Machine-learned estimates follow: all values approximate what the named method would give, and none is a calculation or measurement. Some random noise has been added.

Turning to Ga substituting for Al as a nearest neighbour of a vacancy left by a missing As atom in AlAs, the surrogate HSE06 pair dissociation energy (energy needed to split the neutral pair into isolated neutral defects) amounts to about 0.73 eV.
We report the surrogate HSE06 neutral complex binding energy for substitutional Br on the S site with Co occupying one Mo site as its nearest neighbour in monolayer MoS2 as about 2.7 eV.
Modelling a pair of adjacent defects in SiGe, ordered as zinc blende (the real alloy is random) comprising one vanadium atom in place of a host Ge atom and S occupying one Ge site with surrogate HSE06, one finds that the pairing energy (isolated neutral defects minus neutral pair, positive if bound) is about 1.3 eV.
Result for interstitial Mn in the interfacial region of V3Pt (relaxed from COD 1538794)/Si(111) (remark: an idealized interface), surrogate r2SCAN level, best-site segregation energy: -1.9 eV.
The predicted complex binding energy (sum of the two neutral formation energies minus that of the neutral pair) for an extra Cr atom between lattice sites as a nearest neighbour of As substituting for O in LaAlO3, using surrogate HSE06, is about 4.2 eV.
Turning to substitutional Ni on the Ge site adjacent to one Li atom in place of a host Si atom in SiGe (F-43m), the surrogate HSE06 pair binding strength (energy by which the neutral pair lies below its separate neutral constituents) amounts to 1.0 eV.
Density functional theory with surrogate r2SCAN puts the interfacial segregation energy for the Mo3Ga (relaxed from COD 4003990)/Si(111) interface with an extra Cu atom between lattice sites (remark: an idealized interface) at -1.53 eV.
For the work of separation of a film of Ru(0001) on β-silicon nitride-type Si3N4(10-10) with an amount of F equivalent to 1/4 ML at the interface (remark: this method failed its lab check), surrogate r2SCAN+rVV10 yields about 0.3 J/m².
With surrogate r2SCAN, the work of separation (relaxed, with the impurity staying on whichever surface gives the lower energy) for TiN(001) on TiO2-ended cubic perovskite-type SrTiO3(001) with Cl at an areal density of 2.6 nm^-2 between them (remark: not checked against measurements) is 0.2 J/m².
In the case of the Ru interstitial directly beside one Mn atom in an interstitial position in germanium, the neutral-state binding energy from surrogate HSE06 is 1.64 eV.
Note that the surrogate HSE06 trap binding energy (last interstitial only, all species neutral, positive if trapped) for one Co atom in an interstitial position bound to a vacancy with two Ga on neighbouring lattice sites in Si (Fd-3m) is 2.34 eV.
Question: For W(110) on TiC(001) (rock salt structure) with C at 7.1 atoms per nm² between them (remark: not checked against measurements), what is the relaxed separation work in surrogate r2SCAN? Answer: 3.2 J/m².
The defect-pair binding energy (all species neutral, positive for attraction) obtained with surrogate HSE06 for the Ni-on-Si substitution next to interstitial B in SiGe is 3.5 eV.
